Surrogate-model predictions for real and hypothetical materials (not first-principles results)

When CsF (100) [Fm-3m]/HgCdTe₂ (100) [P-4m2] [zincblende (110)] is calculated with ML-r2SCAN+rVV10 (remark: this method failed a lab check), the work of separation is 0.2 J/m².
When LaSn₃ (110) [Pm-3m]/C (0001) [P6₃/mmc] is calculated with ML-r2SCAN+rVV10 (remark: this method failed a lab check), the work of separation is 0.5 J/m².
We ran ML-r2SCAN+rVV10 on Ag₂BaGeS₄ (001) [I-42m]/FeNi₃ (110) [Pm-3m] (remark: this method failed a lab check) and found that its work of separation is 2.1 J/m².
We ran ML-r2SCAN+rVV10 on NbN (100) [Fm-3m]/NbFeSb (110) [F-43m] (remark: this method failed a lab check) and found that its work of separation is 2.4 J/m².
When P-3m1 CaCd2Sb2(10-11) on F-43m BN(110) is calculated with ML-r2SCAN+rVV10 (remark: this method failed a lab check), the work of separation is 0.4 J/m².
When Fm-3m InTe(110) on Fm-3m Li3Sb(111) is calculated with ML-r2SCAN+rVV10 (remark: this method failed a lab check), the work of separation is 0.7 J/m².
When MoP (10-11) [P-6m2]/AuZn (111) [Pm-3m] is calculated with ML-r2SCAN+rVV10 (remark: this method failed a lab check), the work of separation is 2.7 J/m².
When HoRh (110) [Pm-3m]/LiBr (110) [Fm-3m] is calculated with ML-r2SCAN+rVV10 (remark: this method failed a lab check), the work of separation is 0.8 J/m².
We ran ML-r2SCAN+rVV10 on F-43m InP(110) on P-3m1 MgI2(0001) (remark: this method failed a lab check) and found that its work of separation is 0.2 J/m².
When NdRhO₃ (001) [Pnma]/InSb (111)A [F-43m] is calculated with ML-r2SCAN+rVV10 (remark: this method failed a lab check), the work of separation is 1.4 J/m².
We ran ML-r2SCAN+rVV10 on Pt (100) [Fm-3m]/NiSb (10-10) [P6₃/mmc], coincidence cell 4 (remark: this method failed a lab check) and found that its work of separation is 3.0 J/m².
When GaN (10-10) [P6₃mc]/MoSe₂ (0001) [P6₃/mmc] is calculated with ML-r2SCAN+rVV10 (remark: this method failed a lab check), the work of separation is 0.5 J/m².